Surrogate-model predictions

Formula & Case & Functional & Complex binding energy, F_O(+1) + Zn_Al(-1) → F_O–Zn_Al(0) [eV] \\
\hline
theta-Al2O3 & complex of fluorine substituting for oxygen and zinc in place of one aluminum atom & surrogate HSE06 & 1.07 \\